Estimated by a model fitted to DFT

## diamond cubic Si in Fd-3m, complex of one Pt atom in place of a host Si atom and the N_i defect at nearest-neighbour separation
ML-HSE06 results
binding energy (positive if they attract) (between neutral defects): 1.47 eV

## polar orthorhombic HfO2 in Pca21, In_Hf-Y_Hf pair
ML-HSE06 results
complex binding energy, In_Hf(0) + Y_Hf(0) → In_Hf–Y_Hf(0): 0.75 eV

## wurtzite GaN, complex of the H_i defect and Ta on the Ga sublattice at nearest-neighbour separation
surrogate HSE06 results
binding energy (positive if they attract) (Fermi level at the valence band's top): -0.74 eV

## zinc-blende GaAs in F-43m, interstitial F atom and a single Be atom replacing Ga side by side
ML-HSE06 results
fixed-charge binding energy (q = 0): 0.7 eV

## zincite (ZnO), Sn on the Zn site beside Hf at a Zn site
ML-HSE06 results
defect-pair binding energy for Hf_Zn(+2) + Sn_Zn(+2) → Hf_Zn–Sn_Zn(+4): -1.64 eV

## wurtzite AlN, Na-on-Al substitution and one Na atom in an interstitial position on neighbouring sites
ML-estimated HSE06 results
binding energy with the Fermi level at the valence band's top: 0.25 eV

## cubic BN, Hf_B-C_i pair
surrogate HSE06 results
pair binding energy (Hf_B(+1) + C_i(0) → Hf_B–C_i(+1)): 1.16 eV

## α-quartz SiO2, B on Si's site next to Be on Si's site
estimated HSE06 results
pair binding energy for a Fermi level at mid-gap: -0.95 eV

## In0.5Ga0.5As, with In and Ga in alternate (001) planes (the real alloy is mostly random), Cu on Ga's site next to a vacancy of As
ML-predicted HSE06 results
binding energy (positive if they attract) (Fermi level at the conduction band's bottom): 1.07 eV

## diamond-cubic Ge, Al on Ge's site next to Be on Ge's site
estimated HSE06 results
complex binding energy with E_F at mid-gap: -0.83 eV

## 4H-SiC in P63mc, F atom at an interstitial site beside substitutional Sb on the C sublattice
ML-predicted HSE06 results
binding energy (positive if they attract) (Sb_C(+1) + F_i(-1) → Sb_C–F_i(0)): 0.88 eV

## baddeleyite (ZrO2), Ba on Zr's site next to N on O's site
ML-estimated HSE06 results
binding energy of the pair in charge state +3: 2.92 eV

## α-Al2O3 in R-3c, Mo_Al-P_O pair
surrogate HSE06 results
energy lowering upon pairing, Mo_Al(+2) + P_O(+2) → Mo_Al–P_O(+4): -0.22 eV

## β-Si3N4, C_Si-Y_Si complex
ML-estimated HSE06 results
neutral complex dissociation energy: 1.55 eV

## diamond, Nb on the C sublattice and the Na_C substitutional defect on neighbouring sites
surrogate HSE06 results
energy lowering upon pairing, Na_C(+1) + Nb_C(+1) → Na_C–Nb_C(+2): 3.68 eV

## bixbyite In2O3, F_O-Ga_O complex
ML-predicted HSE06 results
equilibrium binding energy at the host's own trapped hole's level: -1.24 eV

## monoclinic gallium sesquioxide, complex formed by a tin atom occupying a gallium lattice site and interstitial vanadium
estimated HSE results
binding energy E<sub>b</sub> for n-type limit, E<sub>F</sub> = E<sub>c</sub> (> 0 is attractive): 0.07 eV

## hafnon (HfSiO4), F_i interstitial beside S on the O site
ML-HSE06 results
charge-neutral pair binding energy: 1.46 eV

## anatase TiO2, complex of the Li interstitial and an extra H atom between lattice sites at nearest-neighbour separation
surrogate HSE06 results
binding energy in the neutral charge state: -0.02 eV

## SiGe, ordered as zinc blende (the real alloy is random), B substituting for Si paired with a Cr_i interstitial
ML-predicted HSE06 results
binding energy (positive if they attract) (B_Si(-1) + Cr_i(+2) → B_Si–Cr_i(+1)): 0.87 eV

## rutile GeO2 in P42/mnm, substitutional Sn on the Ge site with one Na atom in place of a host Ge atom as its nearest neighbour
ML-estimated HSE06 results
binding energy (positive if they attract) (Na_Ge(+1) + Sn_Ge(0) → Na_Ge–Sn_Ge(+1)): 0.15 eV

## zinc-blende AlAs, interstitial H next to interstitial Li
surrogate HSE06 results
binding energy at E_F = the conduction band's bottom: 0.79 eV

## zinc-blende GaSb, complex of Ti in place of one Ga atom and a Sb atom at an interstitial site
estimated HSE06 results
energy released by the reaction Ti_Ga(+1) + Sb_i(0) → Ti_Ga–Sb_i(+1): 0.37 eV

## ZB InP, Li-on-In substitution directly beside Mo at a site normally held by In
ML-estimated HSE06 results
complex binding energy for total charge -1: 0.67 eV